Ga₄BSbSe₁₁ (#83) by ML-DD-r2SCANH with spin-orbit coupling => excess of the least direct gap over the band gap by DD-r2SCANH 0.088 eV
Cu3TeS3F (P-1) by ML-DD-r2SCANH => excess of the least direct gap over the band gap by DD-r2SCANH 0.088 eV
La2CaZrO6 (P21/c) by ML-DD-r2SCANH with spin-orbit coupling => excess of the least direct gap over the band gap by DD-r2SCANH 0.029 eV
Rb₂PrGdO₄ (#160) by ML-DD-r2SCANH with spin-orbit coupling (remark: 4f levels left out) => excess of the least direct gap over the band gap by DD-r2SCANH 0.036 eV
wurtz-stannite Cu₂MgSiS₄ by ML-DD-r2SCANH with spin-orbit coupling => excess of the least direct gap over the band gap by DD-r2SCANH 0.002 eV
K5La2Nd3Te3Se5S2 (P-3) by ML-DD-r2SCANH with spin-orbit coupling (remark: 4f levels left out) => excess of the least direct gap over the band gap by DD-r2SCANH 0.282 eV
Tl₃In₃GaAgSe₈ (#167) by ML-DD-r2SCANH with spin-orbit coupling => excess of the least direct gap over the band gap by DD-r2SCANH 0.106 eV
Pb₂MgMoO₆ (#14) by ML-DD-r2SCANH with spin-orbit coupling => excess of the least direct gap over the band gap by DD-r2SCANH 0.046 eV
Gd₂Te₃ (#63) by ML-DD-r2SCANH with spin-orbit coupling => excess of the least direct gap over the band gap by DD-r2SCANH 0.094 eV
Ca₃Ac₄Co₃H₂₇ (#8) by ML-DD-r2SCANH with spin-orbit coupling => excess of the least direct gap over the band gap by DD-r2SCANH 0.107 eV
Cs₂FeOs(CN)₆ (#225) by ML-DD-r2SCANH with spin-orbit coupling => excess of the least direct gap over the band gap by DD-r2SCANH 0.083 eV
InPO₄ (#88) by ML-DD-r2SCANH with spin-orbit coupling => excess of the least direct gap over the band gap by DD-r2SCANH 0.148 eV
CaBeSi₂C₃ (#194) by ML-DD-r2SCANH => excess of the least direct gap over the band gap by DD-r2SCANH 1.194 eV
Ca₆AsPI₆ (#4) by ML-DD-r2SCANH with spin-orbit coupling => excess of the least direct gap over the band gap by DD-r2SCANH 0.018 eV
ZnBiIO₆ (#149) by ML-DD-r2SCANH with spin-orbit coupling => excess of the least direct gap over the band gap by DD-r2SCANH 0.170 eV
Zn₂InAsO₆ (#146) by ML-DD-r2SCANH with spin-orbit coupling => excess of the least direct gap over the band gap by DD-r2SCANH 0.101 eV
NbAs₂Te₂ (#156) by ML-DD-r2SCANH with spin-orbit coupling => excess of the least direct gap over the band gap by DD-r2SCANH 0.187 eV
MgWSiO₆ (#7) by ML-DD-r2SCANH with spin-orbit coupling => excess of the least direct gap over the band gap by DD-r2SCANH 0.046 eV
InPSe2Te2 (P1) by ML-DD-r2SCANH with spin-orbit coupling => excess of the least direct gap over the band gap by DD-r2SCANH 0.342 eV
Li₄Be₂Ge₂Te₇Se (#2) by ML-DD-r2SCANH with spin-orbit coupling => excess of the least direct gap over the band gap by DD-r2SCANH 0.150 eV
RhOF (Pmmn) by ML-DD-r2SCANH => excess of the least direct gap over the band gap by DD-r2SCANH 0.055 eV
GaSeS (C2) by ML-DD-r2SCANH with spin-orbit coupling => excess of the least direct gap over the band gap by DD-r2SCANH 0.185 eV
Li₂BaGeTe₄ (#121) by ML-DD-r2SCANH with spin-orbit coupling => excess of the least direct gap over the band gap by DD-r2SCANH 0.002 eV
Ca₃WO₆ (#148) by ML-DD-r2SCANH with spin-orbit coupling => excess of the least direct gap over the band gap by DD-r2SCANH 0.050 eV